Machine-learning estimates, not calculations

Compound & Space group & System & Theory & Result \\
\hline
tetragonal ZrO2 & - & +2 state of interstitial S atoms & ML-HSE06 & migration energy 1.31 eV \\
SiC & F-43m & C-site W with an adjacent C vacancy in charge state +1, 3C & ML-estimated r2SCAN & activation energy for migration 5.28 eV \\
Ge & - & +1 state of the Cr_Ge–V_Ge complex, diamond-cubic & surrogate r2SCAN & activation energy for migration 1.05 eV \\
diamond & - & Sr_C + V_C complex with charge +2 & ML-estimated HSE06 & kinetic barrier to long-range diffusion 8.46 eV \\